Machine-learning estimates for materials that may not exist (not simulated directly):

According to ML-r²SCAN+rVV10, RbY₅Te₈ (rubidium yttrium telluride) in C2/m (300 K) has a median mean free path (MFP) of heat-conducting phonons of 9.1 nm. At the ML-r2SCAN level, intermetallic YSc₃Cu₄ in P4/mmm shows a L* of 68.2.